# Machine-learning estimates

With ML-r2SCAN+rVV10 with HSE06 band edges, we obtain for calcite-structured MgCO₃ (10−14) covered by Pt (111) a Schottky barrier height for electrons of 3.7 eV.

With ML-r2SCAN+rVV10 with HSE06 band edges, we obtain for orthorhombic perovskite-structured LaInO₃ (100) covered by Cu (001) a Schottky barrier height for electrons of 1.5 eV.

With ML-r2SCAN+rVV10 with HSE06 band edges, we obtain for X1 oxyorthosilicate-structured La₂SiO₅ (100) covered by Rh (111) a Schottky barrier height for electrons of 3.2 eV.

With ML-r2SCAN+rVV10 with HSE06 band edges, we obtain for X1 oxyorthosilicate-structured La₂SiO₅ (100) covered by Pb (111) a Schottky barrier height for electrons of 2.7 eV.

Calculations on Ti(0001) on ZrO2(110) (polar orthorhombic hafnia structure) with ML-r2SCAN+rVV10 with HSE06 band edges yield a Schottky barrier height for electrons of 1.1 eV.

Calculations on spinel-structured ZnGa₂O₄ (001) covered by In (101) with ML-r2SCAN+rVV10 with HSE06 band edges yield a Schottky barrier height for electrons of 0.6 eV.

Calculations on Li-terminated γ-LiAlO2-structured LiAlO₂ (101) covered by Pd (001) with ML-r2SCAN+rVV10 with HSE06 band edges yield a Schottky barrier height for electrons of 3.2 eV.

Calculations on lithiophosphate-structured Li₃PO₄ (010) covered by Pb (001) with ML-r2SCAN+rVV10 with HSE06 band edges yield a Schottky barrier height for electrons of 4.5 eV.